Estimates for ideal, clean interfaces

Fm-3m K2Te(111) on P4/nmm SrHCl(001) was studied in ML-predicted r2SCAN+rVV10, where its ideal work of separation equals 0.15 J/m^2. Zr (0001) on a PbO (001) substrate was studied in ML-predicted r2SCAN+rVV10 (remark: this method failed a lab check: a work of adhesion's change between two substrates), where its ideal work of separation equals 0.94 J/m^2. Within ML-predicted r2SCAN+rVV10, Rh (111) on a LaOBr (001) substrate (remark: this method failed a lab check: a work of adhesion's change between two substrates) is found to have an ideal work of separation of 0.55 J/m^2. Within ML-predicted r2SCAN+rVV10, an orthorhombic Ru$_{5}$Si$_{3}$ (100)/hexagonal BaAgSb (10-12) stack (remark: this method failed a lab check: work of separation) is found to have an ideal work of separation of 2.15 J/m^2.